Output of a DFT surrogate for known or invented materials (not simulated directly).

Al₉Cu₂Ge₄Au₉ in #150; ML-DFT (r2SCAN); reflectivity at 450 nm: 54.7 %